Approximate values from a learned model for known or invented materials (not first-principles results)

- MgF2(100) [P42/mnm] on CdCl2(0001) [R-3m], fit 2: ML-r²SCAN+rVV10 with HSE06 band edges valence band discontinuity ΔE_v (positive if higher in MgF2) -2.69 eV
- InZnPTe (Aem2), antisite Te on the In sublattice (Te_{In}), defect formation energy minimized over growth conditions: ML-r²SCAN+rVV10 with HSE06 band edges (remark: further charges may be stable) defect formation energy with E_F halfway between the VBM and CBM 2.17 eV
- Zn0.8125Mg0.1875Se–In0.625Ga0.375As0.375P0.625 heterointerface, (001) orientation, at the in-plane lattice constant of InP: ML-HSE06 + SOC (remark: this method failed a lab check) conduction band discontinuity ΔE_c (positive if higher in In0.625Ga0.375As0.375P0.625) -0.43 eV
- amorphous Ni41N31P28: ML-r2SCAN (remark: a learned potential made the glass; the modulus is about 15% above a fully relaxed glass's) Young's modulus E 115 GPa
- B13C2(0001) [R-3m]/RbLuS2(0001) [R-3m] interface, fit 2: ML-r²SCAN+rVV10 with HSE06 band edges (remark: this method failed a lab check) n-type SBH 2.98 eV
- HfAgRbTe3 (001) (P21/m): ML-r²SCAN+rVV10 surface energy per unit area 0.38 J m-2
- CaGa2TiN4 (R-3m), (11-20) surface: ML-r2SCAN ionization potential 4.03 eV
- Al2Y3Si2As2 (Cmmm): ML-r2SCAN predicted VBM–CBM gap 0.00 eV
- Re(10-10)–1L-ZrS2 interface: ML-r²SCAN+rVV10 with HSE06 band edges (remark: this method failed a lab check) n-type SBH 0.69 eV
- OsSb2(010) [Pnnm] on Nd2O3(01-11) [P-3m1]: ML-r²SCAN+rVV10 with HSE06 band edges (remark: 4f levels left out) valence band discontinuity ΔE_v (positive if higher in OsSb2) 1.86 eV
- AgBiSe2 (R-3m), interstitial H: ML-r²SCAN with HSE06 band edges (remark: further charges may be stable) charge-state transition level (+/0) referenced to the VBM 0.69 eV
- V4As3W2C3 (Pbam): ML-r2SCAN bulk resistivity at room temperature 58 micro-ohm cm